Estimates for ideal, clean interfaces

high-temperature BaGeO3(001) with a tetragonal WSi2(110) overlayer
functional: ML-predicted r²SCAN+rVV10
remark: this method failed a lab check: work of separation
work of separation W_sep: 0.9 J/m^2

antifluorite K2Te(110) with a tetragonal NbRu(111) overlayer
functional: ML-predicted r²SCAN+rVV10
remark: this method failed a lab check: work of separation
work of separation W_sep: 1.2 J/m^2

rhombohedral RbLaSe2(10-14) with a cubic AuZn(110) overlayer
functional: ML-predicted r²SCAN+rVV10
remark: this method failed a lab check: work of separation
work of separation W_sep: 0.8 J/m^2

t-ZrO2(001) with a cubic CoCr2O4(100) overlayer
functional: ML-predicted r²SCAN+rVV10
work of separation W_sep: 2.5 J/m^2